Formula  Theory  Remark  Electron barrier [eV]
SiGe covered by amorphous Nb0.9Sc0.1O2.4  ML-r2SCAN with hybrid band edges  a learned potential made the glass; this method failed a lab check  0.52
4H-SiC covered by amorphous La0.5Tb0.5O1.09N0.27  ML-r2SCAN with hybrid band edges  a learned potential made the glass; this method failed a lab check; 4f levels left out  -0.19
4H-SiC covered by amorphous Sc0.8Ta0.2O1.7  ML-r2SCAN with hybrid band edges  a learned potential made the glass; this method failed a lab check  0.50
amorphous Al0.8B0.2O0.33N0.78 on InP  ML-r2SCAN with hybrid band edges  a learned potential made the glass; this method failed a lab check  2.32